A fitted model's guesses:

compound & symmetry & method & position of the lowest plasmon resonance [eV] \\
\hline
Al$_{38}$Tl$_{3}$Co$_{13}$ intermetallic & #35 & ML-r2SCAN meta-GGA & 16.9 \\